* K2TaAsO6 (Fm-3m): ML-DFT-HSE06 optical permittivity ε_opt 4.30
* NiPt9Ga2 (P4/mmm): ML-DFT-r2SCAN ρ(300 K) 35.1 μΩ-cm
* KMg3Au2 (P6/mmm), (11-20)-oriented surface: ML-DFT-r2SCAN surface energy 0.59 J/m^2
* bilayer HfTeS: ML-r2SCAN+rVV10 (remark: this method failed a lab check) W_sep 0.278 J/m^2
* amorphous Sb0.54Si0.24S0.22: ML-r2SCAN+D3 (remark: a learned potential made the glass) energy of formation per atom -0.07 eV/atom
* ScTi4Mn2 (R-3m), (02-21)-oriented surface: ML-DFT-r2SCAN work function 3.42 eV
* BaSrAuSi3 (Cmme): ML-DFT-r2SCAN formation energy from the elements -0.64 eV/atom
* TaC (Fm-3m): ML-r2SCAN, from the Fermi surface mean free-carrier plasma frequency ωpl 8.64 eV
* Y5Au2 (C2/c), (100)-oriented surface: ML-DFT-r2SCAN work function 2.89 eV
* crystalline Mo3VC4 on amorphous Al2O3 with 4.5 O/nm² between them: ML-DFT-r2SCAN (remark: a learned potential made the glass; this method failed a lab check) effective workfunction Φ_eff 4.44 eV
* BaSe4O9 (C2/c): ML-DFT-r2SCAN formation energy from the elements -1.20 eV/atom
* ordered Ge0.1Sn0.9C (P3m1), (11-20)-oriented surface: ML-DFT-r2SCAN ionization potential 5.05 eV